These calculated values have been blurred a little, so none is exact

Formula	Symmetry	Case	Method	Remark	Result
m-hafnium oxide	-	complex formed by a substitutional Zr impurity at the Hf site and a substitutional Ta impurity at the Hf site	approximate DFT-HSE06	-	pair binding energy (> 0 is attractive) for neutral pair from neutral constituents 0.03 eV
cubic zinc sulfide	-	complex formed by a vacant Zn site and a substitutional Cl impurity at the S site	approximate DFT-HSE06	-	pair binding energy (> 0 is attractive) for Fermi energy at the conduction band edge 1.52 eV
HZO (HfZrO4)	Pc	complex formed by a substitutional Sc impurity at the Hf site and a substitutional Mg impurity at the Hf site, ordered alloy	approximate DFT-HSE06	the host may rearrange around Mg_Hf–Sc_Hf(+2); the host may rearrange around Mg_Hf(+1); a lower state of Mg_Hf(+1) may be missing; the host may rearrange around Sc_Hf(+1)	pair binding energy (> 0 is attractive) for Fermi level at the host's own trapped hole's level 1.23 eV
bixbyite indium oxide	-	complex formed by a substitutional C impurity at the O site and a substitutional C impurity at the O site	approximate DFT-HSE06	a level of C_O–C_O may be missing	pair binding energy (> 0 is attractive) for (C_O–C_O)²⁺ from C_O²⁺ + C_O²⁺ + 2 e⁻ 5.06 eV
gallium arsenide (GaAs)	-	complex formed by a vacant Ga site and a substitutional In impurity at the Ga site	approximate DFT-HSE06	In_Ga–v_Ga can rearrange into a lower defect; v_Ga can rearrange into a lower defect	pair binding energy (> 0 is attractive) for (In_Ga–Va_Ga)⁰ from In_Ga⁰ + Va_Ga⁰ 0.1 eV
alpha-quartz silica	P3221	complex formed by a substitutional N impurity at the O site and a substitutional As impurity at the Si site	approximate DFT-HSE06	the host may rearrange around As_Si–N_O(-2)	pair binding energy (> 0 is attractive) for (As_Si–N_O)²⁻ from As_Si⁻ + N_O⁻ -0.57 eV
molybdenite (molybdenum disulfide)	P63/mmc	complex formed by a vacant S site and a substitutional P impurity at the S site	approximate DFT-HSE06	-	pair binding energy (> 0 is attractive) for neutral pair from neutral constituents -0.07 eV
calcium fluoride (CaF2)	Fm-3m	complex formed by a substitutional O impurity at the F site and a substitutional La impurity at the Ca site	approximate DFT-HSE06	the host may rearrange around La_Ca–O_F(-2); the host may rearrange around La_Ca(-1)	pair binding energy (> 0 is attractive) for (La_Ca–O_F)²⁻ from La_Ca⁻ + O_F⁻ 0.18 eV
4H-SiC	P63mc	Ga on Si's site next to P on C's site	approximate DFT-HSE06	-	pair binding energy (> 0 is attractive) for Fermi energy at mid-gap 0.33 eV
gallium nitride (GaN)	-	complex formed by interstitial H and a substitutional Zn impurity at the Ga site	approximate DFT-HSE06	-	pair binding energy (> 0 is attractive) for Fermi energy at the valence band edge 0.71 eV
β-Si3N4	P63/m	C on Si's site next to interstitial H	approximate DFT-HSE06	-	pair binding energy (> 0 is attractive) for (C_Si–H_i)⁺ from C_Si⁰ + H_i⁺ 0.85 eV
gallium phosphide (GaP)	-	complex formed by interstitial H and a substitutional S impurity at the P site	approximate DFT-HSE06	-	pair binding energy (> 0 is attractive) for (S_P–H_i)⁰ from S_P⁺ + H_i⁻ 0.85 eV
cubic Y2O3	Ia-3	vacancy of Y next to interstitial H	approximate DFT-HSE06	the host may rearrange around v_Y–H_i(+2); the host may rearrange around v_Y(+1)	pair binding energy (> 0 is attractive) for (Va_Y–H_i)²⁺ from Va_Y⁺ + H_i⁺ 0.88 eV
silicon (Si)	-	complex formed by interstitial O and a substitutional Pt atom	approximate DFT-HSE06	-	pair binding energy (> 0 is attractive) for neutral pair from neutral constituents 0.79 eV
zinc-blende SiGe	-	complex formed by a substitutional Sn impurity at the Ge site and a substitutional Sn impurity at the Ge site, ordered alloy	approximate DFT-HSE06	Sn_Ge–Sn_Ge(0) can rearrange into a lower defect; Sn_Ge(0) can rearrange into a lower defect	pair binding energy (> 0 is attractive) for neutral pair from neutral constituents -0.12 eV
β-gallium oxide	-	complex formed by interstitial Ga and a substitutional Ca impurity at the Ga site	approximate DFT-HSE06	-	pair binding energy (> 0 is attractive) for (Ca_Ga–Ga_i)⁰ from Ca_Ga⁻ + Ga_i⁺ 0.98 eV
theta-alumina	-	complex formed by interstitial H and interstitial H	approximate DFT-HSE06	-	pair binding energy (> 0 is attractive) for (H_i–H_i)²⁺ from H_i⁺ + H_i⁺ -0.7 eV
Si2N2O	Cmc21	Al on Si's site next to C on N's site	approximate DFT-HSE06	-	pair binding energy (> 0 is attractive) for Fermi energy at the conduction band edge -1.26 eV
hafnon (hafnium silicate)	-	complex formed by a substitutional Y impurity at the Hf site and a substitutional La impurity at the Hf site	approximate DFT-HSE06	a lower state of La_Hf–Y_Hf(+1) may be missing	pair binding energy (> 0 is attractive) for (La_Hf–Y_Hf)⁺ from La_Hf⁺ + Y_Hf⁰ -0.64 eV
h-BN	P63/mmc	B on N's site next to Mg on B's site	approximate DFT-HSE06	-	pair binding energy (> 0 is attractive) for (B_N–Mg_B)⁺ from B_N⁰ + Mg_B⁺ 4.99 eV
A-lanthanum oxide	-	complex formed by interstitial H and a substitutional Sr impurity at the La site	approximate DFT-HSE06	-	pair binding energy (> 0 is attractive) for (Sr_La–H_i)²⁻ from Sr_La⁻ + H_i⁻ 0.05 eV
aluminum nitride (AlN)	-	complex formed by interstitial H and a substitutional Ge impurity at the Al site	approximate DFT-HSE06	-	pair binding energy (> 0 is attractive) for (Ge_Al–H_i)²⁺ from Ge_Al⁺ + H_i⁺ -0.16 eV
indium phosphide (InP)	-	complex formed by a substitutional Zn impurity at the In site and a substitutional C impurity at the P site	approximate DFT-HSE06	C_P–Zn_In(+2) can rearrange into a lower defect; the host may rearrange around C_P–Zn_In(+2)	pair binding energy (> 0 is attractive) for (C_P–Zn_In)²⁺ from C_P⁻ + Zn_In⁻ + 4 h⁺ 0.58 eV
monoclinic zirconia	-	complex formed by a substitutional Mg impurity at the Zr site and a substitutional Hf impurity at the Zr site	approximate DFT-HSE06	-	pair binding energy (> 0 is attractive) for (Hf_Zr–Mg_Zr)²⁻ from Hf_Zr⁰ + Mg_Zr²⁻ 0.53 eV